These calculated values have been blurred a little, so none is exact.

Using approximate r²SCAN, we find that the top of the highest hop in which the guest moves for vacancy-mediated Sc diffusion on the Ga sublattice in wurtzite GaN (triply negative) is about 1.8 eV.
Within approximate r²SCAN, the vacancy formation energy for Ru migration by the vacancy mechanism in Pt (Fm-3m, fcc, on Pt's site, paired with a vacancy of Pt) (remark: The final single points moved r2SCAN's barrier by -0.27 eV, so it depends on the k-points, or on which electronic state a run finds) comes to 0.89 eV.
For reference, the approximate r²SCAN vacancy formation energy for vacancy-mediated Re diffusion on the Ti sublattice in hcp Ti is 2.10 eV.
Property: transition level below conduction band (0/-1); system: S on As's site next to a vacancy of Ga in CuAu-I ordered InGaAs2 (P-4m2, an ordered alloy) (remark: S_As–v_Ga(0) may not be converged); approximate HSE06 value: 0.40 eV.
With exchange and correlation described by approximate HSE06, the binding energy (positive if they attract) (between neutral defects) for the F_{O}–C_{O} pair in m-HfO2 is about 3.21 eV.
